# Approximate values from a learned model for known or invented materials (not calculations)

Ba5Sr2TlClO13 (C2/c, #15) was studied in ML-r2SCAN, where its average linear thermal expansivity at T = 300 K equals 15.3 ppm/°C.